Q: What does ML-r2SCAN with HSE06 band edges give for Ca3Au on Si(001) (remark: this method failed a lab check)?
A: The electron barrier is 0.15 eV.